Output of a DFT surrogate for real and hypothetical materials (not simulated directly).

Crystal & Symmetry & System & Theory & Remark & Result \\
\hline
Al$_{0.625}$In$_{0.375}$N/In$_{0.25}$Al$_{0.625}$Ga$_{0.125}$N heterojunction, (0001) orientation, at the in-plane lattice constant of AlN & - & - & ML-HSE06 + SOC & this method failed a lab check & electron barrier from the first layer into the second 0.4 eV \\
Zn$_3$ZrS$_5$ & Pmma & point defect $\mathrm{Zr_{Zn}}$ & ML-r2SCAN+rVV10 with HSE06 band edges & further charges may be stable & transition level above valence band (0/-1) 1.9 eV \\
a-HfO$_2$–crystalline W$_3$Lu interface & - & - & ML-r²SCAN & a learned potential made the glass; this method failed a lab check & effective work function 3.7 eV \\
hexagonal SrPd$_5$ (10$\bar{1}$0) contact to orthorhombic Cs$_2$S$_3$ (010) & - & - & ML-r2SCAN+rVV10 with HSE06 band edges & this method failed a lab check & electron barrier 0.9 eV \\
lutetium tantalate & P2/c & point defect $\mathrm{O_{i}}$ & ML-r2SCAN with HSE06 band edges & further charges may be stable & transition level above valence band (+1/0) 0.9 eV \\
SrTi$_{0.5}$Zr$_{0.5}$O$_3$/K$_{0.5}$Na$_{0.5}$Ta$_{0.75}$Nb$_{0.25}$O$_3$ heterojunction, (001) orientation, at the in-plane lattice constant of La$_{0.5}$Y$_{0.5}$ScO$_3$ & - & - & an ML model of a dielectric-dependent hybrid + SOC & this method failed a lab check & hole barrier from the first layer into the second -0.2 eV \\
Na2AuP & Cmcm & - & ML-r²SCAN & - & predicted band gap 0.5 eV \\
Al$_{0.625}$Ga$_{0.375}$As$_{0.375}$P$_{0.625}$/AlP$_{0.4375}$As$_{0.5625}$ heterojunction, (001) orientation, at the in-plane lattice constant of GaAs$_{0.375}$P$_{0.625}$ & - & - & ML-HSE06 + SOC & this method failed a lab check & electron barrier from the first layer into the second -0.2 eV \\
HfGe$_2$ deposited on 3C-SiC (110) & - & - & ML-r²SCAN & - & interface energy 2.0 J/m² \\
Zr$_3$Ru$_4$Zn & R$\bar{3}$m & - & ML-HSE06 & - & predicted band gap 0.0 eV \\
Td-MoTe$_2$/1L α-In$_2$Se$_3$ (octahedral In down) contact & - & - & ML-r2SCAN+rVV10 with HSE06 band edges & this method failed a lab check & electron barrier -0.2 eV \\
LiCu$_3$As$_2$S$_5$ & P$\bar{4}$ & - & ML-r2SCAN+U and PBEsol+U & - & electronic permittivity 11 \\
Nb$_2$Ru(107) slab & I4/mmm & - & ML-r²SCAN & - & work function 3.9 eV \\
LaCuNb$_2$O$_7$ & C2/c & - & ML-HSE06, on the structure from r2SCAN+U & - & electronic permittivity 4.7 \\
SrHf$_{0.75}$Zr$_{0.25}$O$_3$/PbTiO$_3$ heterojunction, (001) orientation, at the in-plane lattice constant of BaTiO$_3$ & - & - & an ML model of a dielectric-dependent hybrid + SOC & this method failed a lab check & electron barrier from the first layer into the second -2.3 eV \\
Ba$_3$Cu$_2$O$_7$ & Cmcm & - & ML-r²SCAN & - & shear modulus 40 GPa \\